Throughout this document, values are a machine-learned model's estimates of what the named functional would produce, not calculations or measurements. Some random noise has been added.

We consider an interstitial vanadium atom in the first coordination shell of Cl occupying one N site in GaN, for which the ML-predicted HSE06 pairing energy (isolated neutral defects minus neutral pair, positive if bound) is about -0.03 eV.
With the ML-predicted HSE06 functional, the pair stabilization energy (energy saved by combining two neutral defects into a neutral complex) for an interstitial Co atom in the first coordination shell of one Sr atom in place of a host Ga atom in crystalline InGaZnO4, with Ga and Zn ordered in rows works out to about 3.3 eV.
For the pair stabilization energy (energy saved by combining two neutral defects into a neutral complex) for an interstitial Mn atom with the Sb_O substitutional defect as its nearest neighbour in rhombohedral LaAlO3, the ML-predicted HSE06 value is about 3.3 eV.
For reference, the ML-predicted r2SCAN dopant segregation energy (positive if the dopant prefers the semiconductor interior to every interface site) for interstitial Cu at the interface between Y3Si5 (AlB2 type with ordered vacancies) and SiGe(001) (remark: an idealized interface) is -2.6 eV.
Entry for the Sn_Ge substitutional defect at the interface of PdIn on Ge(001) (remark: an idealized interface): ML-predicted r2SCAN minimum segregation energy (interface minus semiconductor interior, at the most favourable site) = -0.9 eV.
The ML-predicted HSE06 prediction for the pair dissociation energy (energy needed to split the neutral pair into isolated neutral defects) of a complex of Si on a host lattice site and an interstitial Au atom at nearest-neighbour separation in germanium is about 0.1 eV.
ML-predicted r2SCAN predicts the interface segregation energy for interstitial Cu at the boundary between SiGe(001) and a film of CoSi (remark: an idealized interface) to be -2.0 eV.
Density functional theory with ML-predicted HSE06 puts the pair binding energy (neutral charge states, negative if unbound) for P at a site normally held by As paired with interstitial B at nearest-neighbour distance in zinc-blende AlAs at about 1.20 eV.
Our ML-predicted HSE06 estimate of the neutral-state binding energy for a complex of Mn at an interstitial site and an extra Zr atom between lattice sites at nearest-neighbour separation in wurtzite ZnO is 0.77 eV.
In the ML-predicted HSE06 description of an extra Mn atom on the monolayer paired with an adsorbed vanadium atom at nearest-neighbour distance in monolayer WSe2, the pair stabilization energy (energy saved by combining two neutral defects into a neutral complex) is 2.2 eV.
